# A fitted model's guesses for materials that may not exist (not first-principles results)

With ML-r2SCAN+rVV10, we obtain for NaCaO(OH) (space group Cmcm) a zone-center wavenumber ν_LO of the highest longitudinal mode of 3652 1/cm.

With ML-r2SCAN+rVV10, we obtain for Fr2SeBr4 (space group I4/mmm) a zone-center wavenumber ν_LO of the highest longitudinal mode of 204 1/cm.

Calculations on Mg1 Sr1 Te2 (space group R3̄m) with ML-r2SCAN+rVV10 yield a zone-center wavenumber ν_LO of the highest longitudinal mode of 237 1/cm.

With ML-DFT (r2SCAN), we obtain for Mg2Al5Cd3Ga5Se20 (space group I-4) a zone-center wavenumber ν_LO of the highest longitudinal mode of 395 1/cm.

Calculations on F6 Mn1 Na1 Rb2 (space group Ibam) with ML-r2SCAN+U yield a zone-center wavenumber ν_LO of the highest longitudinal mode of 599 1/cm.

Calculations on Bi3 O12 Rh1 Sc4 (space group Cmmm) with ML-DFT (r2SCAN) yield a zone-center wavenumber ν_LO of the highest longitudinal mode of 692 1/cm.

With ML-r2SCAN+rVV10, we obtain for Br4 Cs2 Se1 (space group I4/mmm) a zone-center wavenumber ν_LO of the highest longitudinal mode of 211 1/cm.

Calculations on B2 Ba1 O4 (space group I422) with ML-DFT (r2SCAN) yield a zone-center wavenumber ν_LO of the highest longitudinal mode of 1462 1/cm.

With ML-DFT (r2SCAN), we obtain for Ag1 O6 Sb1 Se1 (space group P3̄1c) a zone-center wavenumber ν_LO of the highest longitudinal mode of 688 1/cm.

Calculations on P2 Se6 Sr1 (space group C2/c) with ML-r2SCAN+rVV10 yield a zone-center wavenumber ν_LO of the highest longitudinal mode of 481 1/cm.

With ML-r2SCAN+U, we obtain for Ba4 Fe4 O32 S7 Se1 (space group P1̄) a zone-center wavenumber ν_LO of the highest longitudinal mode of 1245 1/cm.

With ML-DFT (r2SCAN), we obtain for Mn1 O1 Se6 Y4 (space group P1̄) a zone-center wavenumber ν_LO of the highest longitudinal mode of 444 1/cm.

With ML-DFT (r2SCAN), we obtain for At3 Bi2 Ca3 In1 O6 (space group I4mm) a zone-center wavenumber ν_LO of the highest longitudinal mode of 575 1/cm.

With ML-r2SCAN+U, we obtain for Ca2 Mo3 O24 P7 V1 (space group Imma) a zone-center wavenumber ν_LO of the highest longitudinal mode of 1256 1/cm.

Calculations on La1 N3 Y2 (space group C2/m) with ML-DFT (r2SCAN) yield a zone-center wavenumber ν_LO of the highest longitudinal mode of 532 1/cm.

With ML-DFT (r2SCAN), we obtain for Cl5 Cs1 Hg2 (space group Imma) a zone-center wavenumber ν_LO of the highest longitudinal mode of 343 1/cm.

Calculations on Ca1 Hf2 Li4 O8 Sr1 (space group Pbcm) with ML-DFT (r2SCAN) yield a zone-center wavenumber ν_LO of the highest longitudinal mode of 750 1/cm.

Calculations on Mg1 Na2 S1 Te1 (space group P2₁/m) with ML-r2SCAN+rVV10 yield a zone-center wavenumber ν_LO of the highest longitudinal mode of 379 1/cm.

With ML-DFT (r2SCAN), we obtain for O2 Te1 Tm2 (space group P3̄m1) a zone-center wavenumber ν_LO of the highest longitudinal mode of 533 1/cm.

Calculations on Ba2 O10 Si3 Zr1 (space group P2₁) with ML-DFT (r2SCAN) yield a zone-center wavenumber ν_LO of the highest longitudinal mode of 1117 1/cm.

With ML-DFT (r2SCAN), we obtain for O10 Si3 Sr1 Y2 (space group P1̄) a zone-center wavenumber ν_LO of the highest longitudinal mode of 1110 1/cm.

Calculations on Ca1 Fe1 N4 O12 (space group P1̄) with ML-r2SCAN+U yield a zone-center wavenumber ν_LO of the highest longitudinal mode of 1589 1/cm.

Calculations on OsGe (space group P213) with ML-DFT (r2SCAN) yield a zone-center wavenumber ν_LO of the highest longitudinal mode of 302 1/cm.

Calculations on CsRb3V4H8O16 (space group P-1) with ML-DFT (r2SCAN) yield a zone-center wavenumber ν_LO of the highest longitudinal mode of 3335 1/cm.

Calculations on MgFeP4O12 (space group C2/c) with ML-r2SCAN+U yield a zone-center wavenumber ν_LO of the highest longitudinal mode of 1364 1/cm.

With ML-DFT (r2SCAN), we obtain for Ba7 Ca1 Ir2 O12 (space group R32) a zone-center wavenumber ν_LO of the highest longitudinal mode of 577 1/cm.

With ML-DFT (r2SCAN), we obtain for Ba1 Hf1 La1 N3 (space group P2₁/m) a zone-center wavenumber ν_LO of the highest longitudinal mode of 648 1/cm.

With ML-DFT (r2SCAN), we obtain for La1 O1 P1 Zn1 (space group R3̄m) a zone-center wavenumber ν_LO of the highest longitudinal mode of 502 1/cm.

Calculations on As2 Co1 S4 (space group I4̄) with ML-DFT (r2SCAN) yield a zone-center wavenumber ν_LO of the highest longitudinal mode of 382 1/cm.

With ML-DFT (r2SCAN), we obtain for Al1 O3 Rh1 (space group R32) a zone-center wavenumber ν_LO of the highest longitudinal mode of 750 1/cm.

Calculations on Cd1 Nb2 Pb2 Ru1 (space group I4̄2d) with ML-DFT (r2SCAN) yield a zone-center wavenumber ν_LO of the highest longitudinal mode of 246 1/cm.

With ML-r2SCAN+rVV10, we obtain for Be1 In4 P4 Se1 (space group R3m) a zone-center wavenumber ν_LO of the highest longitudinal mode of 484 1/cm.